Estimated by a model fitted to DFT

## I4/mmm NbGa3(101) on P63/mmc Ti3AlC2(0001)
ML-predicted r²SCAN+rVV10 results
interface separation energy: 3.76 J/m²